Pnma Ir2Si(010) on P-1 TiZrS4(001) [baddeleyite (001)], fit 2 / ML-r²SCAN+rVV10 (remark: this method failed a lab check) / work of separation 1.27 J/m²
trigonal Sr3La2Si18O31 in P3m1, no. 156 / ML-HSE06 / electronic permittivity 3.17
junction between ZnCdSe (Zn fraction 0.375) and InP, pseudomorphic on CdSe(110) / ML-HSE06 with spin–orbit coupling (remark: this method failed a lab check) / hole barrier from the first layer into the second -0.43 eV
amorphous 44.9Bi2O3·22.4La2O3·19.6Ta2O5·13.1WO3 / ML-r²SCAN (remark: a learned potential made the glass) / static dielectric constant 23.5
trigonal SbH7C8NO3 in P3m1, no. 156 / ML-r²SCAN / electronic permittivity 3.17
junction between HgMgSe (Hg fraction 0.6875) and InAs, pseudomorphic on GaSb(001) / ML-HSE06 with spin–orbit coupling (remark: this method failed a lab check) / electron barrier from the first layer into the second 0.07 eV
tetragonal NaZn2GaS4 in I-42m, no. 121 / ML-r²SCAN / mean lattice thermal conductivity with one isotope of each element at 300 K by the Boltzmann equation in r2SCAN 5.8 W/(m K)
amorphous Y57Hf32La11 oxynitride with 40% N / ML-r²SCAN+rVV10 (remark: a learned potential made the glass) / formation energy -2.91 eV/atom
cubic BaMgHfIrO6 in F-43m, no. 216 / ML-r²SCAN / estimated band gap 0.00 eV
wurtzite-stannite Ag2ZnGeS4 / ML-r²SCAN / electronic permittivity 6.31
I4/mcm Ta2Ni(101) on P63/mmc MoSe2(0001) / ML-r²SCAN+rVV10 (remark: this method failed a lab check) / work of separation 1.61 J/m²
rhombohedral neodymium oxide in R-3, no. 148 / ML-r²SCAN / mean linear thermal expansion at 300 K 7.0 ppm/K
Ti2AlC on SiGe(110) / ML-r²SCAN with HSE06 band edges (remark: this method failed a lab check) / electron barrier 0.52 eV
rhombohedral antimony in R-3m, no. 166, dilute limit of Ir doping / ML-r²SCAN+rVV10 / heat of solution from its element 0.82 eV
CaPtAs in P63/mmc, (10-12) surface / ML-r²SCAN / work function 4.00 eV
amorphous SiO2/HfO2 with a mixed-oxide dipole layer (75% Sm, 25% Ga) / ML-r²SCAN (remark: a learned potential made the glass; this method failed a lab check; the HfO2 is largely crystalline) / threshold shift -0.390 V
Mg2CdZn2Se5 in I-4m2 / ML-r²SCANh / electronic permittivity 5.21
monoclinic MoCo3Ga2C2 in P21/m, no. 11 / ML-r²SCAN / plasma frequency 2.47 eV
rhombohedral RhAl(BO3)2 (10-17) surface in R-3, no. 148 / ML-r²SCAN / surface energy 1.50 J/m2
Sn3Ru on amorphous HfO2 / ML-r²SCAN (remark: a learned potential made the glass; this method failed a lab check) / effective work function 4.25 eV
Rb2TlAuF8 in P-6m2 / ML-r²SCAN+U / electron effective mass 3.6 m_e
cubic TaFeRuZn (110) surface in F-43m, no. 216 / ML-r²SCAN / surface energy 2.31 J/m2
Al2O3 with a largely disordered Ru3Lu overlayer / ML-r²SCAN (remark: a learned potential made the glass) / unrelaxed work of separation 3.66 J/m²
triclinic CsLi2TlTiO4 in P-1, no. 2 / ML-r²SCAN+rVV10 / formation energy -2.27 eV/atom